formula & functional & remark & eWF [eV] \\
\hline
crystalline NbAlN2 gate electrode on a-HfSiO4 & ML-r²SCAN & a learned potential made the glass; this method failed a lab check & 4.27 \\
HfPd gate electrode on a-Al2O3 & ML-r²SCAN & a learned potential made the glass; this method failed a lab check & 3.89 \\
crystalline Mo3VC4 on amorphous ZrO2 & ML-r²SCAN & a learned potential made the glass; this method failed a lab check & 4.22 \\
CoTi gate electrode on a-ZrO2, interfacial oxygen 4.5 nm⁻² & ML-r²SCAN & a learned potential made the glass; this method failed a lab check & 3.81 \\
crystalline HfVN2 on amorphous Al2O3 with 7 O/nm² between them & ML-r²SCAN & a learned potential made the glass; this method failed a lab check & 5.14 \\
Ta3W gate electrode on a-ZrO2 & ML-r²SCAN & a learned potential made the glass; this method failed a lab check & 3.94 \\
BeNb gate electrode on a-Al2O3 & ML-r²SCAN & a learned potential made the glass; this method failed a lab check & 3.81 \\
TiSi gate electrode on a-SiO2 & ML-r²SCAN & a learned potential made the glass; this method failed a lab check & 3.99 \\